LaNiHg₄H₃Pd₁₁ (P2₁/m, No. 11) / ML-DFT (r2SCAN) / maximum on-site magnetic moment: 1.02 μB
Mn₂SnCl₄ (C2/c, No. 15), for T = 300 K / ML-r2SCAN+rVV10 / κL along c: 0.82 W/(m·K)